Approximate values from a learned model for real and hypothetical materials (not first-principles results):

Within ML-DFT-r2SCAN, CaTa$_4$Ni$_9$Ir$_2$Se (#119) is found to have a v$_F$,rms of 2.6 ×10⁵ m/s.
LaAg$_3$Si$_2$ (#12) was studied in ML-DFT-r2SCAN, where its v$_F$,rms equals 5.5 ×10⁵ m/s.
La$_3$YSc$_3$In$_8$Ru$_3$ (#195) was studied in ML-DFT-r2SCAN, where its v$_F$,rms equals 2.3 ×10⁵ m/s.
Within ML-DFT-r2SCAN, Ca$_3$Fe$_4$Au$_4$ (#217) is found to have a v$_F$,rms of 2.4 ×10⁵ m/s.
CaCoCu2BPd3 (P4/mmm) was studied in ML-DFT-r2SCAN, where its v$_F$,rms equals 4.0 ×10⁵ m/s.
Mn$_2$CrVTe$_6$ (#146) was studied in ML-r2SCAN+rVV10, where its v$_F$,rms equals 2.7 ×10⁵ m/s.
Sc$_2$CrPd$_2$PtAl$_2$ (#115) was studied in ML-DFT-r2SCAN, where its v$_F$,rms equals 4.5 ×10⁵ m/s.
Within ML-DFT-r2SCAN, Be8Si3Tc3O4 (F-43m) is found to have a v$_F$,rms of 3.4 ×10⁵ m/s.
Within ML-DFT-r2SCAN, Ca$_2$Sr$_3$Ga$_2$ (#148) is found to have a v$_F$,rms of 2.2 ×10⁵ m/s.
LaAu$_4$In$_5$ (#12) was studied in ML-DFT-r2SCAN, where its v$_F$,rms equals 7.0 ×10⁵ m/s.
LuHf$_2$TiRu$_2$Ir$_2$ (#166) was studied in ML-DFT-r2SCAN, where its v$_F$,rms equals 5.5 ×10⁵ m/s.
Within ML-DFT-r2SCAN, Ca$_5$Zn (#123) is found to have a v$_F$,rms of 4.7 ×10⁵ m/s.
Within ML-DFT-r2SCAN, VCr$_5$Zn$_4$ (#123) is found to have a v$_F$,rms of 3.5 ×10⁵ m/s.
Ti$_2$Pt$_3$ (#64) was studied in ML-DFT-r2SCAN, where its v$_F$,rms equals 3.0 ×10⁵ m/s.
BeBi (#194) was studied in ML-r2SCAN+rVV10, where its v$_F$,rms equals 13 ×10⁵ m/s.
Within ML-DFT-r2SCAN, Ta9V19InWN32 (P-3m1) is found to have a v$_F$,rms of 2.5 ×10⁵ m/s.
Sc$_2$SnN (#166) was studied in ML-DFT-r2SCAN, where its v$_F$,rms equals 5.8 ×10⁵ m/s.
Ca2Ir2InAl3 (Cm) was studied in ML-DFT-r2SCAN, where its v$_F$,rms equals 5.6 ×10⁵ m/s.
Within ML-DFT-r2SCAN, Ga$_2$MgAg (#63) is found to have a v$_F$,rms of 10 ×10⁵ m/s.
Zr$_5$Ti$_{12}$Al$_3$CdSb$_9$ (#193) was studied in ML-DFT-r2SCAN, where its v$_F$,rms equals 2.3 ×10⁵ m/s.
Within ML-DFT-r2SCAN, LaRu$_3$Au$_2$ (#191) is found to have a v$_F$,rms of 4.1 ×10⁵ m/s.
BaMgAg$_2$Ga$_2$ (#164) was studied in ML-DFT-r2SCAN, where its v$_F$,rms equals 6.8 ×10⁵ m/s.
Within ML-DFT-r2SCAN, NbVGa$_2$ (#123) is found to have a v$_F$,rms of 5.1 ×10⁵ m/s.
Bi2TbPtO8 (Cmmm) was studied in ML-r2SCAN+U, where its v$_F$,rms equals 3.5 ×10⁵ m/s.